In place of calculations or measurements, all entries below give a machine-learned model's estimate of what the named method would yield. Some random noise has been added.

Using surrogate HSE06 hybrid DFT, we find that the complex binding energy (positive = bound) for neutral defects for a Mn_{In}-Ta_{i} pair in cubic In2O3 is 2.22 eV.
The interface segregation energy (lowest-energy interface site minus semiconductor bulk site) that surrogate r2SCAN meta-GGA assigns to interstitial copper in the interfacial region of VSi2/Ge(111) (remark: an idealized interface) is about -1.5 eV.
At the surrogate HSE06 hybrid DFT level, the binding energy (positive if they attract) (between neutral defects) for the complex formed by the W interstitial and a Sc-for-Zn substitution in IGZO (InGaZnO4) (P2/m, ordered alloy phase) is about -0.3 eV.
[surrogate r2SCAN meta-GGA] The segregation energy (minimum dopant energy over interface sites minus its energy within the semiconductor) for a single nickel interstitial at the SiGe(100) face beneath a layer of amorphous Dy0.9Si0.1O1.55 (remark: an idealized interface; a learned potential made the glass) is -0.4 eV.
The short answer is that the surrogate r2SCAN meta-GGA relaxed work of separation for the Ag(001)/ZrN(001) interface with 1/2 ML of hydrogen (remark: not checked against measurements) is 1.1 J m-2.
We report the surrogate HSE06 hybrid DFT binding energy (positive if they attract) (between neutral defects) for the N_{Si}–W_{i} pair in zinc-blende Si0.5Ge0.5 (ordered mixed crystal) as 2.27 eV.
For the interface segregation energy (lowest-energy interface site minus semiconductor bulk site) of substitutional boron on the Si site at the junction of V3Ir (relaxed from COD 1523683) and Si(100) (remark: an idealized interface), surrogate r2SCAN meta-GGA yields about -1.0 eV.
For interstitial nitrogen at the plane of contact between Fe and Ge(110) (remark: an idealized interface), surrogate r2SCAN meta-GGA gives the solute segregation energy (energy with the dopant at its preferred interface site less that with it in the semiconductor) as about -2.43 eV.
The binding energy Eb (energy released on pairing) for neutral defects obtained with surrogate HSE06 hybrid DFT for the antimony-nitrogen pair (Sb_N–N_i) in beta-silicon nitride is 1.2 eV.
The surrogate HSE06 hybrid DFT prediction for the total binding energy (fully separated minus clustered, neutral charge states throughout) of a vacancy whose nearest neighbours include two Be and one S in diamond cubic Si (Fd-3m) is about 5.99 eV.
